* monoclinic Sc5As2Se4 (space group No. 12): ML-HSE06 predicted VBM–CBM gap 0.00 eV
* Cu2ZnGeS4(001) deposited on SiC2N4(100): ML-r2SCAN+rVV10 with HSE06 band edges hole barrier from Cu2ZnGeS4 into SiC2N4 1.91 eV
* tetragonal PdPt9Se2 (space group No. 123): ML-r²SCAN free-carrier plasma frequency 3.26 eV
* Ir2Ga3 (space group P-3m1): ML-r²SCAN (remark: without LO-TO splitting) highest phonon wavenumber at q = 0 (without LO–TO splitting) 225 cm^-1
* V3Pt on amorphous ZrO2: ML-r²SCAN (remark: a learned potential made the glass) unrelaxed interfacial separation energy per unit area 3.38 J m⁻²
* TaIr contact on SiGe(110): ML-r²SCAN interface energy 0.70 J m⁻²
* Rh3Si/HfSiO4: ML-r²SCAN (remark: a learned potential made the glass; this method failed a lab check) effective work function 4.83 eV
* cubic CdZn3Te4 (space group No. 215), lithium at the zinc position: ML-r2SCAN+rVV10 with HSE06 band edges (remark: further charges may be stable) E(0/-) - E_VBM 0.06 eV
* tetragonal hafnia (space group No. 136), (110) surface: an ML model of the study of adsorption in HSE06 (starting from r2SCAN's structures) adsorption energy E_ads of O at the HSE06 level 2.91 eV
* Hf3Rh5 contact on c-BN(001): ML-r2SCAN with HSE06 band edges (remark: this method failed a lab check) Schottky barrier height for electrons 3.38 eV
* hexagonal Rh2AlC (space group No. 194), single Al ↔ Rh site swap, charge: 0: ML-r²SCAN swap energy ΔE_swap for two nearby atoms 2.13 eV
* cubic Sc3Cu6Mo2Rh (space group No. 215): ML-r²SCAN ΔEf -0.11 eV atom⁻¹